Estimates for ideal, clean interfaces

{"compound": "Fm-3m ThP(100) on Fm-3m NaBr(100)", "method": "ML-predicted r²SCAN+rVV10", "remark": "this method failed a lab check: work of separation", "ideal work of separation (W_sep) [J/m2]": 0.85}
{"compound": "MgSc2S4(100) on a Ba3GeO(010) substrate", "method": "ML-predicted r²SCAN+rVV10", "ideal work of separation (W_sep) [J/m2]": 1.81}